Surrogate-model predictions (not first-principles results).

crystal, space group, functional, result
SnTa₄Se₄S₄, P4/nmm, ML-r²SCAN, plasma energy ħω_p 2.2 eV
Fe₃Lu₂Ge, R-3m, ML-r²SCAN, plasma energy ħω_p 2.5 eV
MgThBaSi, F-43m, ML-r²SCAN, plasma energy ħω_p 3.0 eV
PdAlY, P-62m, ML-r²SCAN, plasma energy ħω_p 3.9 eV
Ru₂TiY, R3m, ML-r²SCAN, plasma energy ħω_p 4.3 eV
Pt₆Pd₅Ag₄Cu₄Yb, Pmmn, ML-r²SCAN, plasma energy ħω_p 3.6 eV
InZnSr, Pnma, ML-r²SCAN, plasma energy ħω_p 3.5 eV
DySc6Cu4Ge3, Cm, ML-r²SCAN, plasma energy ħω_p 2.1 eV
Pd₂Ag₃Fe₂Sr₃, C2/m, ML-r²SCAN, plasma energy ħω_p 2.5 eV
Fe₉Zn₉Hf₄YLa, P3, ML-r²SCAN, plasma energy ħω_p 2.1 eV
CdNbZrSbP₂, I4/mmm, ML-r²SCAN, plasma energy ħω_p 3.5 eV
Zr₂HfC₂, C2/c, "ML-r2SCAN, from the Fermi surface", average unscreened plasma frequency 3.5 eV